Machine-learning estimates, not calculations

Calculations on Mg on B's site next to interstitial Cl in BN [F-43m] with ML-estimated HSE06 yield a pairing energy (energy cost of separating the pair) for Mg(B)^{0} + Cl(i)^{+1} → (Mg(B)–Cl(i))^{+1} of 1.3 eV. Calculations on Mn on Ge's site next to interstitial Fe in α-quartz GeO2 [P3121] with estimated HSE06 yield a pairing energy (energy cost of separating the pair) for Mn(Ge)^{0} + Fe(i)^{0} → (Mn(Ge)–Fe(i))^{0} of 1.26 eV. Calculations on Sc on Ge's site next to interstitial vanadium (V, which isn't a vacancy) in zinc-blende SiGe [F-43m] (an ordered alloy) with surrogate HSE06 yield a pairing energy (energy cost of separating the pair) for neutral defects of 1.66 eV. With ML-predicted HSE06, we obtain for W on Al's site next to interstitial N in zinc-blende AlAs [F-43m] a pairing energy (energy cost of separating the pair) for W(Al)^{+1} + N(i)^{-1} → (W(Al)–N(i))^{0} of 1.18 eV. Calculations on a complex of an arsenic substitutional on silicon and a lithium substitutional on silicon in α-quartz silica [P3221] with ML-estimated HSE06 yield a pairing energy (energy cost of separating the pair) for As(Si)^{+1} + Li(Si)^{+1} → (As(Si)–Li(Si))^{+2} of 0.09 eV. With ML-predicted HSE06, we obtain for a complex of a silicon substitutional on arsenic and a chlorine interstitial defect in zincblende gallium arsenide [F-43m] a pairing energy (energy cost of separating the pair) for neutral defects of 1.56 eV. With surrogate HSE06, we obtain for a complex of an oxygen substitutional on carbon and a tellurium substitutional on silicon in 4H-silicon carbide a pairing energy (energy cost of separating the pair) for O(C)^{+1} + Te(Si)^{+1} → (O(C)–Te(Si))^{+2} of 2.17 eV. With ML-HSE06, we obtain for a complex of a molybdenum substitutional on gallium and a gallium vacancy in beta-gallium oxide a pairing energy (energy cost of separating the pair) for neutral defects of 4.72 eV.